Machine-learning estimates, not calculations

* Ti9Se2(010) [Pbam] on a GaN(110) [F-43m] substrate: ML-r²SCAN+rVV10 (remark: this method failed a lab check: work of separation) work of separation 2.2 J/m²
* P-6m2 NbN(10-10) on P213 CoSi(110): ML-r²SCAN+rVV10 work of separation 2.5 J/m²